Machine-learning estimates, not calculations

At the estimated HSE level, Ca on Al's site next to Fe on Al's site in α-Al2O3 (space group R-3c) shows an E_b (positive if bound) for neutral pair from neutral constituents of 1.01 eV.
At the ML-estimated r²SCAN level, V(Ga)-mediated Lu(Ga) diffusion in β-gallium oxide (space group C2/m) (triply negative) shows a migration barrier of 2.08 eV.